Estimates, from a fitted model

For each compound: ML-estimated bulk modulus [gigapascals]; ML-estimated melting point [K]
BaReBr9 (P63/mmc) is 12.1 533
Ba₃ScTiF₉ is 64 1408
MnPdAs is 89 1078
Fe3GeSe2S3 is 63 1267
Ca₃Mg₅Si₆Ni₄O₂₄ is 133 1857
MgPtTa₂O₈ is 189 1837
Yb₈Mg₃ is 21.3 917
La₀.₇₄₃Fe₂.₁Ru₁.₉Sb₁₂ is 95 1237
CdFe₂GeO₅ is 140 1564
orthorhombic ordered Ba₀.₅Sr₀.₅O (Pnma, no. 62) is 82 2223
NiB₂ is 241 1679
Mn₀.₉₅Ni₀.₀₅CoGe is 120 1274
LaNdN2 is 125 2255
Co₇₁Ge₂₉ is 188 1285
Rb₄Co₆SiNi₂S₁₂ is 36.4 1234
LuLi₆PSi₉O₂₅ is 84 1446
CsBi₃ is 27.2 721
SrMn is 23.6 1051
Zn₀.₉₆Cu₀.₀₃Pb₀.₀₀₅Sr₀.₀₀₅CO₃ is 124 1133
ZrS0.56Se1.44 is 36.7 1548
Bi₂SbS₄ is 33.8 943
YW₆N₉ is 291 2354
orthorhombic lithium metahafnate (Cmcm, no. 63) is 103 1978
orthorhombic Sn₀.₉₂Ge₀.₀₈Se (Cmcm, no. 63) is 36.7 949